Rough figures, taken from calculations and perturbed at random

Task: estimate the approximate HSE result for an O–O defect pair (O_{i}–O_{i}) in bixbyite yttrium oxide.
Answer: binding energy of the complex (O_{i}^2- + O_{i}^0 → (O_{i}–O_{i})^2-, isolated defects minus complex) 0.23 eV

Q: What does approximate HSE give for a Hf–B defect pair (HfSi–BSi) in β-silicon nitride?
A: The (0/−) level relative to the valence band maximum is 0.66 eV.